Estimated by a model fitted to DFT

polar orthorhombic HfO2, W substituting for Hf and a single S atom replacing O on neighbouring sites by ML-HSE06 (remark: shallow levels aren't counted) → thermodynamic -2/-3 level above the valence band 5.03 eV